BaYCuTe3 (Cmcm), Cu migration by the vacancy mechanism, charge: 1, path: the easiest | ML-HSE06 on a learned potential's paths | migration barrier 1.40 eV
Mg3BiAs (Pm-3m), migration of the magnesium vacancy, ion charge: 2, path: the easiest | ML-HSE06 on a learned potential's paths | migration barrier 0.50 eV
SrAlGe (P6_3/mmc), migration of the strontium vacancy, path: the easiest | ML-r2SCAN on a learned potential's paths | migration barrier 1.53 eV
GaSnO2 (C2/m), interstitial oxygen (O_{i}) diffusion, path: the easiest | ML-r2SCAN+rVV10 on a learned potential's paths | migration barrier 0.79 eV
Ni3InSi2 (P4/mmm), interstitial nickel (Ni_{i}) diffusion, path: the easiest | ML-r2SCAN on a learned potential's paths | migration barrier 0.53 eV
RbTmS2 (P6_3/mmc), migration of the rubidium vacancy, ion charge: 1, path: the easiest | ML-HSE06 on a learned potential's paths | migration barrier 0.51 eV
Li2TaNbO6 (R3), Li migration by the vacancy mechanism, charge: 1, path: the easiest | ML-HSE06 on a learned potential's paths | migration barrier 1.25 eV
LaMg5 (P-1), interstitial magnesium (Mg_{i}) diffusion, path: the easiest | ML-r2SCAN on a learned potential's paths | migration barrier 0.14 eV
Ba4Ge3HfO12 (I4mm), migration of the oxygen vacancy, ion charge: -2, path: the easiest | ML-HSE06 on a learned potential's paths | migration barrier 0.66 eV
Mg4IrO6 (R-3c), migration of the oxygen vacancy, path: the easiest | ML-r2SCAN on a learned potential's paths | migration barrier 1.35 eV
InHf2O4N (Cmcm), migration of the indium vacancy, ion charge: 3, path: the easiest | ML-r2SCAN on a learned potential's paths | migration barrier 1.71 eV
BaCuGa2 (Cmcm), Ba migration by the vacancy mechanism, path: the easiest | ML-r2SCAN on a learned potential's paths | migration barrier 0.67 eV